1. Ba3Pb2Br10 (space group P-1): ML-r²SCAN+rVV10 hole mass 3.16 m_e
2. Na2BeB2O5 (space group P21): ML-r2SCAN hole mass 8.5 m_e
3. CaBe7Zn4P8 (space group P43): ML-HSE06 with spin-orbit coupling where it matters, averaged at 300 K, over all directions mean hole mass in HSE06 0.42 mₑ
4. NaLiGe4Br10 (space group Cm): ML-r²SCAN+rVV10 hole mass 1.02 m_e
5. LuAl3O6 (space group Pca21): ML-r2SCAN hole mass 6.2 m_e
6. Rb7HgSb4Br21 (space group Pbcm): ML-r²SCAN+rVV10 hole mass 2.25 m_e
7. CrMo2N6H6 (space group P63/mcm): ML-r²SCAN+rVV10 hole mass 1.49 m_e
8. C6H8N2O4S (space group P21/m): ML-r²SCAN+rVV10 hole mass 6.5 m_e
9. C10H18CoN2Ba8 (space group P21/c): ML-r²SCAN+rVV10 hole mass 7.7 m_e
10. YLuO4 (space group P21/c): ML-r2SCAN hole mass 2.21 m_e
11. B11H12N6O3 (space group P-1): ML-r²SCAN+rVV10 hole mass 8.8 m_e
12. CsBiMnCl6 (space group P312): ML-r²SCAN+U+rVV10 hole mass 18.5 m_e
13. KPrCdTe3 (space group Cmcm): ML-r²SCAN+rVV10 hole mass 0.57 m_e
14. Cs2Na2LaScTa2O10 (space group P-1): ML-r2SCAN hole mass 5.5 m_e
15. C10H16CaO14 (space group Pnma): ML-r²SCAN+rVV10 hole mass 7.8 m_e
16. radium carbonate (space group C2/c): ML-r2SCAN hole mass 5.1 m_e
17. BeMoS3 (space group Cmcm): ML-r2SCAN hole mass 0.74 m_e
18. C14H14F6N2O6Mn2 (space group P-1): ML-r²SCAN+rVV10 hole mass 29.3 m_e
19. Cs4IBr3 (space group Cmmm): ML-r²SCAN+rVV10 hole mass 3.7 m_e
20. Sr4LaAsSe4 (space group P1): ML-r²SCAN+rVV10 hole mass 0.87 m_e
21. PdPt2P6 (space group Pbca): ML-r²SCAN+rVV10 hole mass 0.32 m_e
22. Nb2O3F5 (space group P21/c): ML-r²SCAN+rVV10 hole mass 9.1 m_e
23. cadmium hydroxide fluoride (space group P-3m1): ML-r²SCAN+rVV10 hole mass 2.83 m_e
24. BaSrCaTeO6 (space group F-43m): ML-r2SCAN hole mass 2.43 m_e
25. GdGaOTe2 (space group Pca21): ML-r2SCAN hole mass 0.56 m_e
26. Rb2TlPu3O12 (space group C2/m): ML-r2SCAN hole mass 4.8 m_e
27. RbBiSnBr6 (space group P312): ML-r²SCAN+rVV10 hole mass 8.6 m_e
28. GdMoO4I (space group P-31c): ML-r2SCAN hole mass 0.98 m_e
29. Rb2WBr5Cl (space group Fmm2): ML-r²SCAN+U hole mass 3.24 m_e
30. NiTe6O13 (space group R-3): ML-r²SCAN+U hole mass 5.5 m_e
31. Li3Y3ZrTe8 (space group Pbam): ML-r2SCAN hole mass 0.46 m_e
32. LaZrSbO6 (space group P312): ML-r²SCAN+rVV10 hole mass 4.4 m_e